Surrogate-model predictions

{"formula": "R-3m barium hexafluoronickelate(IV) (10-10)/P-3m1 praseodymium oxysulfide (0001)", "xc": "ML-r2SCAN+rVV10", "interface separation energy [J/m²]": 1.52}
{"formula": "Pnma Ru2Si(001)/Pm-3m lanthanum hexaboride (111)", "xc": "ML-r2SCAN+rVV10", "interface separation energy [J/m²]": 2.72}
{"formula": "Pm-3m ScPt3(110)/P4/mmm FeNi(001)", "xc": "ML-r2SCAN+rVV10", "interface separation energy [J/m²]": 4.36}
{"formula": "P63/mcm Sc5Si3(10-10)/Pm-3m TbZn(110)", "xc": "ML-r2SCAN+rVV10", "interface separation energy [J/m²]": 2.37}